Neural-network predictions for possibly hypothetical materials (not calculations):

ML-r2SCAN+rVV10 gives a-ZnO-SiO2-SnO2-In2O3 (molar ratio 61.8:20.9:12.6:4.7) (remark: a learned potential made the glass) a formation energy of -2.0 eV atom⁻¹.
ML-r2SCAN meta-GGA predicts that orthorhombic RbIn2(C2O4)F5 (P2_12_12_1, #19) has an effective mass (holes) of 9 m_e.
ML-r2SCAN+rVV10 predicts that triclinic GaAg2HgSeS2 (P1, #1) has a bulk modulus of 52 GPa.
ML-HSE06 hybrid DFT predicts that rhombohedral CsBe2MoF8 (R-3, #148) has an estimated energy gap of 4.8 eV.
ML-r2SCAN meta-GGA predicts that monoclinic BaF3 (P2_1/m, #11) has an estimated energy gap of 1.9 eV.
ML-r2SCAN meta-GGA gives the (001) surface of Ca2Pt2Ge3 (Cmcm) an E_ads(F) from r2SCAN of -2.0 eV.
ML-r2SCAN meta-GGA predicts that a neutral O vacancy in GdSnO2 (R-3m) (O-rich) has a ΔEf of 5.1 eV.
ML-r2SCAN+rVV10 gives a film of TmTl(100) [Pm-3m] on ScN(100) [Fm-3m] (remark: this method failed a lab check) a work of separation of 2.1 J/m2.
ML-r2SCAN meta-GGA gives the trigonal TiHfC(0001) surface (P3m1, #156) a surface energy γ of 1.8 J/m2.
ML-r2SCAN meta-GGA gives the monoclinic NaBa2B17C(010) surface (Cm, #8) an ionization energy of 3.9 eV.
ML-r2SCAN+rVV10 predicts that Mo(110)/ZnTiO3(10−14) (ilmenite type) (remark: this method failed a lab check) has a work of separation of 2.1 J/m2.
ML-r2SCAN+U gives triclinic Na2MnSi3O8 (P1, #1) an effective mass (holes) of 21 m_e.
ML-HSE06 hybrid DFT gives a-Al2O3-SiO2-MgO-TiO2 (molar ratio 25.8:39:28.9:6.3) (remark: a learned potential made the glass) an estimated band gap (tail states included) of 4.8 eV.
an ML model of a learned potential predicts that amorphous As21Ge2Se77 has a density of 4.2 g/cm3.
ML-HSE06+SOC gives Zn0.375Cd0.625Se/Al0.375Ga0.625As0.4375Sb0.5625 on ZnSe(001) (remark: this method failed a lab check) a valence band step from Al0.375Ga0.625As0.4375Sb0.5625 to Zn0.375Cd0.625Se of -1.3 eV.
ML-r2SCAN+rVV10 gives bilayer NaNb2O2I6 (remark: this method failed a lab check) a work of separation of 0.23 J/m2.